Approximate values from a learned model for materials that may not exist.

Calculations on La2MoO6 (space group I-42m, no. 121) with ML-r²SCAN yield an electronic contribution to the dielectric constant of 3.8. Calculations on Ba7CdGa8P8O8 (space group P2) with ML-r²SCAN yield an estimated Eg of 1.4 eV. Calculations on Nb2VPO10 (space group Pnma, no. 62) with ML-r2SCAN+U yield an electronic contribution to the dielectric constant of 4.3. Calculations on Tl4BaTe7 (121) (space group C2, no. 5) with ML-r2SCAN+rVV10 yield an E_vac − E_VBM of 4.7 eV. With ML-HSE06+SOC, we obtain for the In0.75Ga0.25As–Zn0.4375Cd0.5625Se heterointerface, (001) orientation, at the in-plane lattice constant of InP (remark: this method failed a lab check) a conduction band discontinuity ΔEc (positive if higher in the second layer) of 0.3 eV. Calculations on the N_O defect in Lu2ZrO5 (space group Cmcm, no. 63) (growth conditions giving the lowest defect formation energy) with ML-r2SCAN with HSE06 band edges (remark: further charges may be stable) yield a defect formation enthalpy with the Fermi energy at midgap of 1.5 eV. With ML-r2SCAN+U, we obtain for La6Al11TaO28 (31-1) (space group C2, no. 5) (from the bulk band edges) an E_vac − E_VBM of 6.9 eV. With ML-HSE, we obtain for the Zn_In defect in InAlN2 (space group I-42d, no. 122) (remark: further charges may be stable) a (0/-1) defect level above the top of the valence band of 0.5 eV. Calculations on ZrPtAl (130) (space group Cmcm, no. 63) with ML-r2SCAN+rVV10 yield a workfunction of 4.2 eV. Calculations on Mn2PI (space group I-42d, no. 122) with ML-HSE06 with spin-orbit coupling where it matters, averaged at 300 K, over all directions yield a HSE06 mean hole effective mass mh* of 2.0 m₀. Calculations on Ni with C in solid solution (650 K) with ML-r²SCAN yield a ΔG_seg at grain boundaries of -0.8 eV. Calculations on amorphous S74W19Te4Zr3 oxide with ML-r2SCAN+rVV10 (remark: a learned potential made the glass) yield a per-atom formation energy of -1.8 eV/atom.